Machine-learning estimates for real and hypothetical materials:

When the interface of In0.375Ga0.625As with In0.6875Ga0.3125As0.1875P0.8125 on GaAs(001) is calculated with ML-HSE06 + spin-orbit coupling (remark: this method failed a lab check), the conduction band lineup (In0.6875Ga0.3125As0.1875P0.8125 measured from In0.375Ga0.625As) is 0.22 eV.
When Zn0.625Mg0.375S0.875Te0.125/In0.3125Ga0.6875As0.625P0.375 on GaAs(001) is calculated with ML-HSE06 + spin-orbit coupling (remark: this method failed a lab check), the conduction band lineup (In0.3125Ga0.6875As0.625P0.375 measured from Zn0.625Mg0.375S0.875Te0.125) is -0.38 eV.
We ran ML-HSE06 + spin-orbit coupling on the interface of In0.375Al0.625As0.75P0.25 with Ge on GaAs(110) (remark: this method failed a lab check) and found that its conduction band lineup (Ge measured from In0.375Al0.625As0.75P0.25) is -0.08 eV.
When the interface of In0.5Ga0.5As with In0.0625Al0.9375As0.5625Sb0.4375 on In0.1875Al0.8125Sb(001) is calculated with ML-HSE06 + spin-orbit coupling (remark: this method failed a lab check), the conduction band lineup (In0.0625Al0.9375As0.5625Sb0.4375 measured from In0.5Ga0.5As) is 0.98 eV.
We ran ML-HSE06 + spin-orbit coupling on the interface of Hg0.125Cd0.875Se with AlSb on CdTe(001) (remark: this method failed a lab check) and found that its conduction band lineup (AlSb measured from Hg0.125Cd0.875Se) is 1.21 eV.
When In0.1875Ga0.8125Sb/AlAs0.5Sb0.5 on GaAs0.375Sb0.625(001) is calculated with ML-HSE06 + spin-orbit coupling (remark: this method failed a lab check), the conduction band lineup (AlAs0.5Sb0.5 measured from In0.1875Ga0.8125Sb) is 0.10 eV.
When the interface of Si0.8125Ge0.1875 with Ge0.9375Sn0.0625 on In0.5Al0.5As(001) is calculated with ML-HSE06 + spin-orbit coupling (remark: this method failed a lab check), the conduction band lineup (Ge0.9375Sn0.0625 measured from Si0.8125Ge0.1875) is 0.33 eV.
We ran ML-HSE06 + spin-orbit coupling on the interface of ZnO with In0.3125Al0.625Ga0.0625N on GaN(10−10) (remark: this method failed a lab check) and found that its conduction band lineup (In0.3125Al0.625Ga0.0625N measured from ZnO) is 0.14 eV.
When the interface of In0.3125Ga0.6875As0.75Sb0.25 with In0.25Al0.4375Ga0.3125As0.25P0.3125Sb0.4375 on InP(001) is calculated with ML-HSE06 + spin-orbit coupling (remark: this method failed a lab check), the conduction band lineup (In0.25Al0.4375Ga0.3125As0.25P0.3125Sb0.4375 measured from In0.3125Ga0.6875As0.75Sb0.25) is 0.74 eV.
We ran ML-HSE06 + spin-orbit coupling on the interface of AlP0.6875Sb0.3125 with ZnS0.3125Se0.5Te0.1875 on GaSb(001) (remark: this method failed a lab check) and found that its conduction band lineup (ZnS0.3125Se0.5Te0.1875 measured from AlP0.6875Sb0.3125) is 0.01 eV.
We ran ML-HSE06 + spin-orbit coupling on the interface of Si0.59375Ge0.40625 with In0.1875Al0.625Ga0.1875P on GaAs(110) (remark: this method failed a lab check) and found that its conduction band lineup (In0.1875Al0.625Ga0.1875P measured from Si0.59375Ge0.40625) is 0.20 eV.
When the interface of In0.25Ga0.75As0.8125P0.1875 with GaAs0.625P0.375 on GaP(001) is calculated with ML-HSE06 + spin-orbit coupling (remark: this method failed a lab check), the conduction band lineup (GaAs0.625P0.375 measured from In0.25Ga0.75As0.8125P0.1875) is 0.26 eV.
When the interface of AlP with In0.3125Al0.6875As on Al0.0625Ga0.9375As(001) is calculated with ML-HSE06 + spin-orbit coupling (remark: this method failed a lab check), the conduction band lineup (In0.3125Al0.6875As measured from AlP) is 0.54 eV.
When the interface of Al0.25Ga0.75Sb with In0.6875Ga0.3125As0.3125P0.6875 on InP(001) is calculated with ML-HSE06 + spin-orbit coupling (remark: this method failed a lab check), the conduction band lineup (In0.6875Ga0.3125As0.3125P0.6875 measured from Al0.25Ga0.75Sb) is -0.67 eV.
When AlAs0.875Sb0.125/In0.625Ga0.375As0.5P0.5 on InP(001) is calculated with ML-HSE06 + spin-orbit coupling (remark: this method failed a lab check), the conduction band lineup (In0.625Ga0.375As0.5P0.5 measured from AlAs0.875Sb0.125) is -0.48 eV.
When the interface of In0.25Ga0.75As0.625Sb0.375 with In0.8125Al0.1875As0.75P0.25 on GaAs0.0625Sb0.9375(001) is calculated with ML-HSE06 + spin-orbit coupling (remark: this method failed a lab check), the conduction band lineup (In0.8125Al0.1875As0.75P0.25 measured from In0.25Ga0.75As0.625Sb0.375) is 0.06 eV.